# Neural-network predictions for known or invented materials

[ML-r2SCAN+rVV10 with HSE06 band edges] orthorhombic ScSbTe₃ [Cmc2₁, orthorhombic], Pm-on-Sb substitution, under the most favorable growth conditions for the defect (remark: further charges may be stable): defect formation enthalpy with the Fermi energy at midgap = 0.3 eV
[ML-r2SCAN+U] orthorhombic W₃Gd₂O₁₂ [Pba2, orthorhombic]: incompressibility = 45 GPa